Estimated by a model fitted to DFT

compound & theory & interface separation energy [J/m2] \\
\hline
rhombohedral RbHoS$_{2}$ (0001)/triclinic Fe$_{3}$Al$_{2}$Si$_{3}$ (001) junction & ML-r2SCAN+rVV10 & 0.44 \\